Predictions of a model fitted to DFT for possibly hypothetical materials (not calculations):

With ML-r2SCAN+rVV10, we obtain for Sr2Se3 [C2/m] a F_vib(600 K) of -213 meV/atom.
With ML-r2SCAN, we obtain for KLi6SbO6 [R-3m] a F_vib(600 K) of -15 meV/atom.
With ML-r2SCAN, we obtain for MoOsC [Pnnm] a F_vib(600 K) of -70 meV/atom.
With ML-r2SCAN+U, we obtain for CoMn2O8V2 [P-1] a F_vib(600 K) of -43 meV/atom.